Surrogate-model predictions

At the ML-predicted HSE06 hybrid DFT level, an interstitial H atom complexed with Zn incorporated on the Si sublattice in alpha-quartz silica (P3₂21, trigonal) shows a binding energy Eb (positive if bound) for (Zn_Si-Hᵢ)¹⁻ from Zn_Si²⁻ + Hᵢ¹⁺ of 3.46 eV.

According to ML-predicted HSE06 hybrid DFT, an interstitial Na atom complexed with Zn at a substitutional site in diamond cubic silicon (Fd-3m, cubic) has a binding energy Eb (positive if bound) for (Zn_Si-Naᵢ)⁰ from Zn_Si¹⁻ + Naᵢ¹⁺ of 0.75 eV.

According to estimated HSE06 hybrid DFT, Si incorporated on the Ga sublattice complexed with Ag incorporated on the In sublattice in CuAu-I ordered InGaAs₂ (P-4m2, tetragonal) (an ordered alloy) has a binding energy Eb (positive if bound) for neutral pair from neutral constituents of 0.87 eV.

According to ML-HSE06 hybrid DFT, an interstitial Co atom complexed with Sc incorporated on the Zr sublattice in monoclinic zirconia has a binding energy Eb (positive if bound) for neutral pair from neutral constituents of 3.84 eV.

According to estimated HSE06 hybrid DFT, In incorporated on the C sublattice complexed with B incorporated on the Si sublattice in 4H-silicon carbide has a binding energy Eb (positive if bound) for neutral pair from neutral constituents of 2.98 eV.

At the ML-estimated HSE06 hybrid DFT level, Ta incorporated on the Sr sublattice complexed with La incorporated on the Sr sublattice in tetragonal strontium titanate (I4/mcm, tetragonal) shows a binding energy Eb (positive if bound) for Fermi level at the host's own trapped hole's level of -0.09 eV.

According to estimated HSE06 hybrid DFT, an interstitial Li atom complexed with As incorporated on the B sublattice in hexagonal boron nitride has a binding energy Eb (positive if bound) for p-type limit, EF = Ev of -1.69 eV.

According to estimated HSE06 hybrid DFT, Ca on Ga's site next to interstitial Li in zinc-blende GaAs (F-43m) has a binding energy Eb (positive if bound) for neutral pair from neutral constituents of 1.78 eV.

At the ML-estimated HSE06 hybrid DFT level, Mg on C's site next to interstitial Cu in C (Fd-3m) shows a binding energy Eb (positive if bound) for p-type limit, EF = Ev of 1.48 eV.

According to ML-HSE06 hybrid DFT, Hf on Si's site next to interstitial Mn in beta-Si3N4 (P63/m) has a binding energy Eb (positive if bound) for (Hf_Si-Mnᵢ)³⁻ from Hf_Si²⁻ + Mnᵢ¹⁻ of 0.31 eV.

At the ML-predicted HSE06 hybrid DFT level, an interstitial Mn atom complexed with a vacancy on the O sublattice in rutile germanium dioxide (P4₂/mnm, tetragonal) shows a binding energy Eb (positive if bound) for (V_O-Mnᵢ)³⁺ from V_O²⁺ + Mnᵢ¹⁺ of 0.46 eV.

According to ML-predicted HSE06 hybrid DFT, O incorporated on the F sublattice complexed with Nb incorporated on the Ca sublattice in cubic calcium fluoride has a binding energy Eb (positive if bound) for neutral pair from neutral constituents of 4.31 eV.

At the ML-estimated HSE06 hybrid DFT level, an interstitial C atom complexed with Sn incorporated on the Ga sublattice in β-gallium oxide (C2/m, monoclinic) shows a binding energy Eb (positive if bound) for (Sn_Ga-Cᵢ)¹⁺ from Sn_Ga¹⁺ + Cᵢ⁰ of 0.07 eV.

At the surrogate HSE06 hybrid DFT level, an interstitial Na atom complexed with Re incorporated on the Zr sublattice in zirconium silicate (ZrSiO₄) (I4₁/amd, tetragonal) shows a binding energy Eb (positive if bound) for p-type limit, EF = Ev of -0.91 eV.

At the ML-HSE06 hybrid DFT level, an interstitial Mn atom complexed with C incorporated on the Ti sublattice in anatase (titanium dioxide) shows a binding energy Eb (positive if bound) for neutral pair from neutral constituents of 1.4 eV.

According to estimated HSE06 hybrid DFT, Mg incorporated on the Al sublattice complexed with As incorporated on the N sublattice in wurtzite aluminum nitride (P6₃mc, hexagonal) has a binding energy Eb (positive if bound) for (As_N-Mg_Al)⁴⁺ from As_N³⁺ + Mg_Al⁰ + h⁺ of 2.75 eV.

According to ML-HSE06 hybrid DFT, an interstitial Li atom complexed with Cl incorporated on the N sublattice in wurtzite gallium nitride has a binding energy Eb (positive if bound) for (Cl_N-Liᵢ)¹⁺ from Cl_N⁰ + Liᵢ¹⁺ of 0.22 eV.

At the ML-HSE06 hybrid DFT level, S incorporated on the As sublattice complexed with F incorporated on the As sublattice in zincblende aluminum arsenide shows a binding energy Eb (positive if bound) for (F_As-S_As)³⁺ from F_As²⁺ + S_As¹⁺ of -0.42 eV.

According to ML-predicted HSE06 hybrid DFT, Al on Ge's site next to O on Ge's site in diamond-cubic Ge (Fd-3m) has a binding energy Eb (positive if bound) for (Al_Ge-O_Ge)¹⁻ from Al_Ge¹⁻ + O_Ge⁰ of 1.26 eV.

At the ML-HSE06 hybrid DFT level, Ag on Sn's site next to interstitial Cu in rutile SnO2 (P42/mnm) shows a binding energy Eb (positive if bound) for n-type limit, EF = Ec of 2.22 eV.

At the ML-estimated HSE06 hybrid DFT level, Sc incorporated on the W sublattice complexed with C incorporated on the W sublattice in tungstenite (tungsten disulfide) (P6₃/mmc, hexagonal) shows a binding energy Eb (positive if bound) for (C_W-Sc_W)²⁻ from C_W¹⁻ + Sc_W¹⁻ of 0.54 eV.

At the surrogate HSE06 hybrid DFT level, an interstitial K atom complexed with a vacancy on the Hf sublattice in ferroelectric orthorhombic hafnium oxide shows a binding energy Eb (positive if bound) for (V_Hf-Kᵢ)¹⁺ from V_Hf⁰ + Kᵢ¹⁺ of 1.98 eV.

At the surrogate HSE06 hybrid DFT level, Hf on Mg's site next to Sc on Mg's site in MgO (Fm-3m) shows a binding energy Eb (positive if bound) for (Hf_Mg-Sc_Mg)⁰ from Hf_Mg⁰ + Sc_Mg⁰ of 0.6 eV.

According to ML-estimated HSE06 hybrid DFT, an interstitial Mn atom complexed with Sr incorporated on the Hf sublattice in HZO (HfZrO₄) (Pc, monoclinic) (an ordered alloy) has a binding energy Eb (positive if bound) for (Sr_Hf-Mnᵢ)³⁺ from Sr_Hf¹⁻ + Mnᵢ⁴⁺ of 1.98 eV.

According to estimated HSE06 hybrid DFT, an interstitial K atom complexed with Ta incorporated on the Zn sublattice in cubic zinc telluride has a binding energy Eb (positive if bound) for (Ta_Zn-Kᵢ)²⁺ from Ta_Zn¹⁺ + Kᵢ¹⁺ of -0.16 eV.

At the surrogate HSE06 hybrid DFT level, Sr incorporated on the In sublattice complexed with Fe incorporated on the In sublattice in zincblende indium phosphide shows a binding energy Eb (positive if bound) for (Fe_In-Sr_In)⁰ from Fe_In⁰ + Sr_In¹⁻ + h⁺ of 0.33 eV.

According to ML-predicted HSE06 hybrid DFT, Ca incorporated on the Ce sublattice complexed with Ca incorporated on the Ce sublattice in cubic ceria has a binding energy Eb (positive if bound) for (Ca_Ce-Ca_Ce)⁴⁻ from Ca_Ce²⁻ + Ca_Ce²⁻ of -0.3 eV.

At the estimated HSE06 hybrid DFT level, Na on Ga's site next to P on Ga's site in InGaZnO4 (P2/m) (an ordered alloy) shows a binding energy Eb (positive if bound) for (Na_Ga-P_Ga)²⁺ from Na_Ga⁰ + P_Ga²⁺ of 0.71 eV.

At the ML-HSE06 hybrid DFT level, an interstitial Mn atom complexed with Sc incorporated on the In sublattice in bixbyite indium oxide shows a binding energy Eb (positive if bound) for (Sc_In-Mnᵢ)³⁺ from Sc_In⁰ + Mnᵢ³⁺ of 0.36 eV.

According to ML-predicted HSE06 hybrid DFT, Al on Sc's site next to Ga on Sc's site in cubic Sc2O3 (Ia-3) has a binding energy Eb (positive if bound) for (Al_Sc-Ga_Sc)²⁻ from Al_Sc⁰ + Ga_Sc²⁻ of 0.3 eV.

According to ML-HSE06 hybrid DFT, an O self-interstitial complexed with an interstitial Cu atom in C-type yttrium oxide has a binding energy Eb (positive if bound) for (Cuᵢ-Oᵢ)³⁺ from Cuᵢ²⁺ + Oᵢ¹⁺ of -0.04 eV.

According to ML-predicted HSE06 hybrid DFT, Zr incorporated on the Al sublattice complexed with Ba incorporated on the Al sublattice in theta-alumina has a binding energy Eb (positive if bound) for (Ba_Al-Zr_Al)¹⁺ from Ba_Al⁰ + Zr_Al¹⁺ of 0.37 eV.